Estimates from a network trained on simulations for real and hypothetical materials.

compound, space group, system, method, remark, result
Np(P2O6)2, I41/a, "(110) surface, from the bulk band edges", ML-r2SCAN, -, ionisation energy 8.67 eV
Ti3Pt/CdS(0001) interface, -, -, ML-r2SCAN with HSE06 band edges, this method failed a lab check, electron Schottky barrier -0.30 eV
Y3CSe, P21/m, -, ML-r2SCAN, -, plasma energy 1.88 eV
LaPt2/Ga2AsSb(001) interface, -, -, ML-r2SCAN, -, interface energy E_int 0.08 J m-2
TlTbF4 (thallium terbium fluoride), P3m1, -, ML-r2SCAN, -, ΔH_f -3.60 eV atom⁻¹
Ag3PS4 (silver orthothiophosphate), P-42_1c, (110)-oriented surface, ML-r2SCAN, -, surface energy 0.26 J m-2
BaAg2MgF6 (barium silver magnesium fluoride), P2_1/c, -, ML-r2SCAN, -, hole mass 11.1 m_e
AlxGa1−xSb (x = 0.125)–CdxMg1−xSe (x = 0.4375) heterointerface on a (001) InP substrate, -, -, ML-HSE06 + SOC, this method failed a lab check, conduction band offset ΔE_c (positive if lower in the first layer) -0.46 eV
a-Ge0.71Ta0.22Sc0.07O2.08, -, -, an ML model of a learned potential, -, mass density (ρ) 4.18 g/cm^3
Ru2B3/3C-SiC(110) interface, -, -, ML-r2SCAN, -, interface energy E_int 2.21 J m-2
a-Sn0.62Al0.31In0.07O1.81, -, -, ML-r2SCAN+rVV10, a learned potential made the glass, mass density (ρ) 5.83 g/cm^3
InxGa1−xAs (x = 0.4375)–AlAs1−xSbx (x = 0.875) heterointerface on a (001) InP substrate, -, -, ML-HSE06 + SOC, this method failed a lab check, conduction band offset ΔE_c (positive if lower in the first layer) 0.86 eV
La6YFeO12 (lanthanum yttrium iron oxide), Cmcm, "(021)-oriented surface, from the bulk band edges", ML-r2SCAN, -, ionisation energy 4.80 eV
"trigonal BaMg2Sb2(0001) deposited on tetragonal Sr4P2O(101), coincidence cell 3", -, -, ML-r2SCAN+rVV10 with HSE06 band edges, -, valence band offset ΔE_v (positive if lower in the substrate) 0.45 eV
C7H4N2F2, P-1, -, ML-r2SCAN and r2SCAN+rVV10, -, ε_inf 2.92
GdMnNi3Cu, P3m1, -, ML-r2SCAN, -, modulus of rigidity 58 GPa